Machine-learning estimates, not calculations

Compound, Method, Interface separation energy [J/m2]
NdCd(111) [Pm-3m] on Nb5N6(0001) [P63/mcm], ML-predicted r²SCAN+rVV10, 3.32